Within ML-DFT (r2SCAN), monoclinic Ti₁₈C₁₅N (space group C2/m) is found to have a hydrostatic bulk modulus of 246 GPa.
Within ML-r2SCAN+rVV10, monoclinic Sr₄SnBi₂ (space group C2/m) is found to have an interband ε2 (1.25 eV) of 7.6.
monoclinic TaPd₆Cu₅ (space group P2/m) was studied in ML-DFT (r2SCAN), where its colour CIELAB (L*) equals 82.8.
Within ML-DFT (r2SCAN), tetragonal CuZn₂AlSe₄ (space group I4̄2m) (300 K) is found to have a median lifetime (heat carriers) of 66 ps.
monoclinic P₂H₂ClN₃Zn (space group P2₁/c) was studied in ML-r2SCAN+rVV10, where its Young's modulus equals 61 GPa.
CdSn2S5 (space group P3121) was studied in ML-r2SCAN shifted to the HSE06 gap, where its efficiency of an ideal solar cell 0.5 μm thick by direct absorption equals 16.0 %.
Within ML-r2SCAN+rVV10 and r2SCAN, tetragonal Al₄Zn₂Ga₂SnSe₈S₄ (space group I4̄) is found to have a largest longitudinal e of 0.19 C/m².
orthorhombic CuNi₂Pd (space group Cmcm) was studied in ML-DFT (r2SCAN), where its colour CIELAB (L*) equals 85.0.